These calculated values have been blurred a little, so none is exact

When the P–Al complex (P_{C}–Al_{C}) in diamond (carbon) is calculated with approximate hybrid DFT (HSE06), the binding energy (positive if they attract) (between neutral defects) is 2.78 eV.